# Approximate values from a learned model

Within ML-r2SCAN, the (112) surface of YCuSe2 [C2/m] is found to have a surface energy of 0.43 J/m².

InAs/In0.1875Al0.8125Sb on Zn0.125Cd0.875Se(001) was studied in ML-HSE06 + SOC (remark: this method failed a lab check), where its hole barrier from the first layer into the second equals -0.42 eV.

Within ML-PBEsol, PtV₂TiN (001) [P4/mmm] is found to have a surface energy of 2.44 J/m².

Within ML-r2SCAN, amorphous SiO2/HfO2 with an oxide layer of 75% Eu and 25% Be (remark: a learned potential made the glass; this method failed a lab check; the HfO2 is largely crystalline) is found to have a threshold shift of -0.345 V.